# Predictions of a model fitted to DFT for known or invented materials (not first-principles results)

Crystal	Theory	Remark	Young's modulus [GPa]
amorphous H30Mo31Si21N18 at 2.427 g/cm³	ML-r²SCAN+rVV10	a learned potential made the glass	172